These calculated values have been blurred a little, so none is exact

Q: What does approximate HSE06 give for the first-neighbour pair formed by an extra C atom between lattice sites and one Pt atom in place of a host Si atom in diamond cubic Si in Fd-3m (remark: Pt_Si–C_i(0) can rearrange into a lower defect; the host may rearrange around Pt_Si–C_i(0); Pt_Si–C_i can rearrange into a lower defect)?
A: The +1/0 thermodynamic level (from VBM) is 0.35 eV.

Task: estimate the approximate HSE06 result for Si on Hf's site next to a vacancy of O in monoclinic HfO2.
Answer: transition level above valence band (+2/0) 3.99 eV

Q: What does approximate HSE06 give for the Sn-on-In substitution and W at a site normally held by In on neighbouring sites in crystalline InGaZnO4, with Ga and Zn ordered in rows (remark: Sn_In–W_In(+4) may not be converged)?
A: The position of the +4/+3 level above the VBM is 1.39 eV.

Q: What does approximate HSE06 give for silicon substituting for aluminum in alpha-Al2O3 in R-3c (remark: some electrons of Si_Al(-2) may be the host's own; some electrons of Si_Al(-3) may be the host's own)?
A: The (-2/-3) level measured from the valence band maximum is 7.64 eV.

Q: What does approximate HSE06 give for a C atom occupying a Si site next to F substituting for O in α-quartz SiO2?
A: The ε(0/-1) − E_V is 6.3 eV.

Q: What does approximate HSE06 give for Ti on Si's site next to a vacancy of C in 4H-SiC in P63mc?
A: The E(+2/+1) − E_VBM is 1.14 eV.

Q: What does approximate HSE06 give for the Li_Al-V_N complex in wurtzite AlN in P63mc?
A: The (0/-1) level measured from the valence band maximum is 1.74 eV.

Task: estimate the approximate HSE06 result for interstitial H next to interstitial H in beta-Si3N4 in P63/m.
Answer: +2/0 level, VBM-referenced 1.45 eV